According to ML-r2SCAN+rVV10, Y6PdTe5 [C2/m, monoclinic] has a ΔE_f of -1.5 eV/atom. At the ML-r2SCAN+rVV10 with HSE06 band edges level, the V(110)/Ba5Nb4O15(0001) contact (remark: this method failed a lab check) shows an electron barrier height of 0.4 eV. According to ML-r2SCAN+rVV10, CsICl4 [C2/c] has a hole effective mass m_h* of 7 m₀. At the ML-r2SCAN meta-GGA level, Zr2Ti2BiAs [I4mm] shows a bulk modulus K of 121 GPa. According to ML-HSE06+D3, Ag4CaBi2 [P21/m, monoclinic] has a predicted E_g of 0.0 eV. At the ML-r2SCAN+rVV10 with HSE06 band edges level, Sn(100) in contact with La2SiO5(−101) shows an electron barrier height of 2.8 eV. According to ML-r2SCAN+rVV10, melt-quenched amorphous ZnO-GeO2-Y2O3 (30.5 mol% GeO2 and 5.3 mol% Y2O3, balance ZnO) (remark: a learned potential made the glass) has a Young's modulus E of 88 GPa. At the ML-HSE06 + spin-orbit coupling level, the In0.0625Al0.125Ga0.8125As–In0.25Ga0.75As heterointerface, strained to GaSb (110) (remark: this method failed a lab check) shows an E_v(In0.0625Al0.125Ga0.8125As) - E_v(In0.25Ga0.75As) of 0.0 eV. According to ML-r2SCAN+rVV10, Ba(110) in contact with rutile-structured TiO2(110) (remark: this method failed a lab check) has a W_sep of 2.4 J/m^2. At the ML-HSE06 hybrid DFT level, FePtGe6 [C2/m, monoclinic] shows a predicted E_g of 0.0 eV. According to ML-r2SCAN+rVV10 with HSE06 band edges, SnO2(100) deposited on SrGa2Te4(010) has an E_v(SnO2) - E_v(SrGa2Te4) of -3.3 eV. According to ML-r2SCAN meta-GGA, a dilute Mn solute in Ir [Fm-3m, cubic] has an E_sol relative to the pure solute element of -0.9 eV. According to ML-RPBE, the (001) surface of Pd13Bi3 [Amm2] has a CO adsorption energy (RPBE) of -1.4 eV. According to ML-r2SCAN+rVV10 with HSE06 band edges, PbF2(110) deposited on TlI(010) has an E_v(PbF2) - E_v(TlI) of -2.1 eV. According to ML-r2SCAN+rVV10 with HSE06 band edges, OsSi(100) deposited on c-BN(110) has an E_v(OsSi) - E_v(BN) of 2.6 eV. At the ML model of the study of adsorption in HSE06+D4 (starting from r2SCAN's structures) level, a SrNiPd3O8(0001) slab [R-3m, rhombohedral] shows an adsorption energy of chlorine from HSE06 with the D4 dispersion correction of -0.4 eV. At the ML-r2SCAN meta-GGA level, La2Be2SiGe2O11 [P63] (at 300 K) shows a monoisotopic lattice thermal conductivity of 4 W/m-K. According to ML-r2SCAN meta-GGA, a Ti4IrAl(1 1 1) slab [C2/m, monoclinic] has a vacuum work function of 3.7 eV. At the ML-r2SCAN meta-GGA level, a K2Ca2(SeO4)3(1 0 0) slab [P213, cubic] shows an ionization energy of 6.6 eV. At the ML-r2SCAN meta-GGA level, ErS/CdSe(10-10) shows an interfacial energy γ of -0.6 J/m^2. According to ML-r2SCAN+rVV10, Na3La3PaS8 [R-3m, rhombohedral] (for T = 300 K) has a monoisotopic lattice thermal conductivity of 2.0 W/m-K. According to ML-r2SCAN meta-GGA, LaZn/AlSb(001) has an interfacial energy γ of -1.1 J/m^2. According to ML-HSE06 hybrid DFT, Ca4Y2Cu5OsO14 [Cmmm, orthorhombic] has a predicted E_g of 1.4 eV. According to ML-r2SCAN+rVV10 with HSE06 band edges, monolayer PdS2 supported on PdTe2 (remark: this method failed a lab check) has an electron barrier height of 0.7 eV.